According to ML-r²SCAN, the (101̄1) Si₃Sn₂Ge₁₃ surface (R3m) has an E_vac − E_VBM of 4.78 eV. According to ML-r²SCAN, YRh4CuGa2 (P4/mmm) has a plasma frequency ωp of 3.60 eV. According to ML-HSE06 with spin–orbit coupling, the junction between Si₀.₀₃₁₂₅Ge₀.₉₆₈₇₅ and germanium (substrate: GaAs(110)) (remark: this method failed a lab check) has a conduction band step from the first layer to the second layer of 0.01 eV. According to an ML model of a dielectric-dependent hybrid with spin–orbit coupling, β-Al0.5In0.25Ga1.25O3/β-AlIn0.25Ga0.75O3 on β-Al0.25Ga1.75O3(010) (remark: this method failed a lab check) has a conduction band step from the first layer to the second layer of 0.40 eV. According to ML-r²SCAN+rVV10, sodium strontium tin selenide (NaSr₂SnSe₄) (Pc) (temperature: 300) has an isotopically pure average lattice thermal conductivity at room temperature (r2SCAN, BTE) of 0.70 W/m·K. According to ML-r²SCAN, VNiCd (Cmcm) has a K0 of 121 GPa. According to ML-r²SCAN, a-SiO₂-Y₂O₃-Al₂O₃ (molar ratio 83.7:13.4:2.9) (remark: a learned potential made the glass) has an E_form of -3.11 eV atom⁻¹. At the ML-r²SCAN with HSE06 band edges level, NiBi₂ on an AlGaN₂ (0001̄) substrate (remark: this method failed a lab check) shows a φBn of 2.60 eV. According to ML-r²SCAN, rubidium magnesium chloride (Rb₂MgCl₄) (Pnma) has an electronic part of the relative permittivity (εel) of 2.33. According to ML-HSE06, Sc2Sn3Te6 (C2/m) has an estimated band gap Eg of 0.50 eV. According to ML-r²SCAN, the (100) Cd₂GaSbO₆ surface (P2₁/c) has a γ_surf of 1.33 J/m^2. At the ML-r²SCAN+rVV10 with HSE06 band edges level, monolayer ZrSe2 on TaC(100) (remark: this method failed a lab check) shows a φBn of 0.23 eV. At the ML-r²SCAN and HSE06 level, Cu3U2O9 (Pnma) shows an electronic part of the relative permittivity (εel) of 4.62. At the ML-r²SCAN+rVV10 with HSE06 band edges level, a lanthanum chromite (001)/cubic lead titanate (110) heterostructure shows a valence band step from the substrate to the film of 0.18 eV. At the ML-HSE06 level, K4Th2Au2SeBr15 (R3) shows an estimated band gap Eg of 1.25 eV. At the ML-r²SCAN+rVV10 with HSE06 band edges level, interstitial Ca in MgZn3Te4 (P-43m) (in the growth that favours it most) (remark: further charges may be stable) shows a formation energy (EF = Eg/2) of 2.09 eV. According to ML-r²SCAN, the (100) surface plane of YAgGa intermetallic (Pnma) has a γ_surf of 1.34 J/m^2. According to ML-r²SCAN+rVV10, TaSn₂H₆SeF₅ (Cmc2₁) has a CBM effective mass of 2.02 m0. At the ML-HSE06 level, Ca₅Sn₂HgBr₆Cl₈ (C2/c) (remark: without LO-TO splitting) shows a top zone-centre optical mode of 272 cm-1. According to ML-r²SCAN, the (101̄4) surface plane of strontium hafnium oxide (SrHfO₃) (R3c) has a γ_surf of 1.52 J/m^2. At the ML-r²SCAN level, a-Si₅₇Ta₂₃Zr₂₀ (remark: a learned potential made the glass) shows an E_form of -0.35 eV atom⁻¹. At the ML-r²SCAN level, CaMg₂SbN (P4/mmm) shows a CBM effective mass of 0.172 m0. At the ML-r²SCAN level, terbium gold aluminum silicide (Tb₂AuAl₆Si₄) (P312) shows a room-temperature resistivity of 19.6 μΩ-cm. According to ML-r²SCAN, the (221) surface plane of sodium zinc indium phosphide (Na₃Zn₂In₄P₅₃) (Cc) has a γ_surf of 0.39 J/m^2. At the ML-r²SCAN+rVV10 level, a-B₅₄H₃₄O₁₂ (1.580 g/cc) (remark: a learned potential made the glass) shows an E_form of -0.44 eV atom⁻¹. At the ML-rev-vdW-DF2 level, the (112̄0) Al₂Sb₂Se₅ surface (P3̄m1) shows a γ_surf of 0.36 J/m^2. At the ML-r²SCAN level, niobium selenide (Nb₂Se₃) (C2/m) shows an estimated band gap Eg of 0.00 eV. At the ML-HSE06 level, Rb₃AgSn₄ intermetallic (Pmmn) shows an electronic part of the relative permittivity (εel) of 8.7. At the ML-r²SCAN+rVV10 with HSE06 band edges level, a praseodymium hexaboride (111) contact to InGaO₃ (101̄0) (remark: this method failed a lab check; 4f levels left out) shows a φBn of 0.02 eV. According to ML-r²SCAN, erbium zirconium sulfide (Er₂ZrS₅) (Pnma) has a mh of 0.69 m0. At the ML-HSE06 level, a-Si₀.₇₇Al₀.₁₂Sc₀.₁₁O₁.₃₅N₀.₃₆ (remark: a learned potential made the glass) shows an estimated E_gap (incl. tail states) of 4.56 eV. At the ML-r²SCAN with HSE06 band edges level, P on S's site in RuS2 (Pa-3) (remark: further charges may be stable) shows a (0/-1) thermodynamic transition level above the valence band edge of 0.30 eV.